Neural-network predictions:

ML-r2SCAN predicts that the (11-2) surface of YAl4 (space group C2/m) has an E_vac − E_F of 4.09 eV. ML-r2SCAN gives Ni2In on InAlAs2(110) an interfacial energy per unit area (γ_int) of 0.38 J/m2. ML-r2SCAN gives a neutral missing carbon atom (v_C) in Sr₃La₃ReNiC₈ (space group #186) (C-rich regime) an E_f of 1.46 eV. ML-r2SCAN gives BaRh₆SiAs₃(11-20) (space group #187) an E_surf of 1.34 J/m2. ML-r2SCAN with HSE06 band edges predicts that phosphorus incorporated on the silicon sublattice (P_Si) in BaY₂Si₂O₇F₂ (space group #2) (in the growth limit that most favours this defect) (remark: further charges may be stable) has a formation energy (E_F = E_g/2) of -0.08 eV. ML-r2SCAN+rVV10 predicts that La₂LuB₃N₆ (space group #2) has an estimated band gap of 2.49 eV. ML-HSE06 predicts that PdSCl₂(01-1) (space group #2) (from the bulk band edges) has an ionization potential (IP) of 7.42 eV. ML-r2SCAN gives the (110) surface of ZnAlCrSe4 (space group Imma) (from the bulk band edges) an ionization potential (IP) of 5.87 eV. ML-r2SCAN gives amorphous Sn53Ge34W13 oxide (remark: a learned potential made the glass) a low-frequency dielectric constant of 11.5. ML-r2SCAN predicts that CsAgTlF5 (space group C2/c) has an average electron effective mass of 0.68 m₀. ML-r2SCAN gives the ErBi/CdS(10-10) interface an interfacial energy per unit area (γ_int) of -1.24 J/m2. an ML model of the study of adsorption in HSE06 (starting from r2SCAN's structures) gives LiTiNiAl(100) (space group #216) a HSE06-calculated sulfur adsorption energy ΔE_S of -3.52 eV. ML-r2SCAN predicts that CrN2 (space group P63/mmc) has a static ε_r of 23.6. ML-r2SCAN+rVV10 predicts that RbInI₄ (space group #161) has an average electron effective mass of 0.90 m₀. ML-r2SCAN gives Ba₉In₂Si₃Bi₂O₇ (space group #99) a shear modulus G of 25.1 GPa. ML-DD-RSH-CAM predicts that lithium incorporated on the magnesium sublattice (Li_Mg) in Na₂MgSi₅O₁₂ (space group #13) (remark: further charges may be stable) has a (0/1-) defect level above the top of the valence band of 2.89 eV.